Surrogate-model predictions

Crystal & Symmetry & Case & Method & Migration barrier [eV] \\
\hline
polar orthorhombic hafnium oxide & Pca21 & diffusion of interstitial Br, q=+3 & surrogate r2SCAN & 1.66 \\